These calculated values have been blurred a little, so none is exact

Crystal  Symmetry  System  Method  Remark  Result
rutile SnO2  -  nearest-neighbour pair of F occupying one O site and a vacancy left by a missing Sn atom  approximate HSE06  F_O–v_Sn can rearrange into a lower defect  thermodynamic -2/-3 level above the valence band 2.3 eV
alpha-Al2O3  -  nearest-neighbour configuration of N substituting for O and the N-on-O substitution  approximate HSE06  the host may rearrange around N_O–N_O(+3)  energy of the +3/+2 transition above the valence band top 1.38 eV
cubic BN  -  C_N-V_N pair  approximate HSE06  C_N–v_N can rearrange into a lower defect  position of the 0/-1 level above the VBM 5.31 eV
monoclinic ZrO2  -  nearest-neighbor pair of a Nb atom occupying a Zr site and F in place of one O atom  approximate HSE06  -  +2/+1 thermodynamic level (from VBM) 3.59 eV
diamond cubic Si  Fd-3m  extra Cr atom between lattice sites as a nearest neighbour of the Au_Si substitutional defect  approximate HSE06  -  energy of the 0/-1 transition above the valence band top 1.08 eV
cubic Y2O3  -  Si-on-Y substitution with the V_Y defect as its nearest neighbour  approximate HSE06  the host may rearrange around Si_Y–v_Y(-4); Si_Y–v_Y(-4) may not be converged  transition level above valence band (-2/-4) 5.29 eV
4H-SiC  -  N on C's site next to Si on C's site  approximate HSE06  -  ε(+1/-1) above the valence band maximum 3.04 eV
β-Ga2O3  -  Ge on the Ga site next to Zn replacing a Ga atom  approximate HSE06  -  thermodynamic +1/0 level above the valence band 0.5 eV
HfZrO4  Pc  tantalum replacing a hafnium atom paired with an Y_Hf substitution, an ordered alloy  approximate HSE06  some electrons of Ta_Hf–Y_Hf(-4) may be the host's own  ε(-1/-4) referenced to the valence band edge 5.6 eV
wurtzite BeO  -  B at a site normally held by Be and B occupying one Be site on neighbouring sites  approximate HSE06  -  0/-1 thermodynamic level (from VBM) 7.76 eV
zinc-blende CdTe  F-43m  Ag_Cd-V_Te pair  approximate HSE06  -  thermodynamic +1/-1 level above the valence band 1.49 eV
polar orthorhombic HfO2  -  Sc on Hf's site next to Sr on Hf's site  approximate HSE06  the host may rearrange around Sc_Hf–Sr_Hf(+1)  E(+1/0) − E_VBM 0.47 eV